Values estimated by a neural network for materials that may not exist (not calculations):

We ran ML-r2SCAN on the AgMn$_{4}$(010) surface [Ccce] and found that its work function φ is 4.06 eV.
We ran ML-r2SCAN+rVV10 with HSE06 band edges on palladium(001) on magnesium tungstate (−111) and found that its Schottky barrier height for electrons is 1.28 eV.
When the Zr$_{7}$Si$_{4}$N$_{12}$(1-10) surface [P-1] is calculated with ML-r2SCAN, the surface energy σ is 1.60 J/m^2.
We ran ML-r2SCAN and HSE06 on BaCa(PO4)F [P212121] and found that its static k value is 10.3.
When a film of Fd-3m cobalt chromite (100) on P6$_{3}$/mmc tungsten disulfide (0001) is calculated with ML-r2SCAN+rVV10 with HSE06 band edges, the valence-band offset (CoCr$_{2}$O$_{4}$ minus WS$_{2}$) is -1.59 eV.
When Ru$_{2}$HfGa [I4/mmm] is calculated with ML-r2SCAN, the predicted band gap E$_{g}$ is 0.00 eV.
We ran ML-r2SCAN+rVV10 on La3ScBi2Au2 [Pma2] and found that its plasma frequency is 1.92 eV.
We ran ML-r2SCAN on B in Rh at 850 K and found that its grain boundary segregation free energy is -1.13 eV.
When Pbcm CaNb2O4(010) on Fm-3m Al(111) is calculated with ML-r2SCAN+rVV10 (remark: this method failed a lab check), the work of separation per unit area is 0.96 J/m^2.
When Fr6Gd2Pt3I6Br18 [C2] is calculated with ML-r2SCAN+rVV10, the predicted band gap E$_{g}$ is 1.46 eV.
When BaCuRuO$_{5}$ [C2/c] is calculated with ML-HSE06, the predicted band gap E$_{g}$ is 0.76 eV.
We ran ML-HSE06 with spin-orbit coupling on HgZn$_{2}$S$_{3}$ [Cc] and found that its predicted band gap E$_{g}$ is 2.10 eV.